Neural-network predictions for real and hypothetical materials (not simulated directly):

[ML-r²SCAN+rVV10] monoclinic Li4TlPdBr9 (C2/m, monoclinic): energy separation ΔE to the next valence band = 0.089 eV
[ML-r2SCAN] monoclinic BiSO4F (C2/m, monoclinic): energy separation ΔE to the next valence band = 0.145 eV